These calculated values have been blurred a little, so none is exact

When Si on Hf's site next to W on Hf's site in monoclinic HfO2 (P21/c) is calculated with approximate HSE06, the pair binding energy (positive means attraction) for E_F = E_v + E_g/2 is 0.53 eV.

We ran approximate HSE06 on Ca on Al's site next to Y on Al's site in α-Al2O3 (R-3c) and found that its pair binding energy (positive means attraction) for Ca_{Al} (q = +1) + Y_{Al} (q = +1) → (Ca_{Al}–Y_{Al}) (q = +2) is -0.32 eV.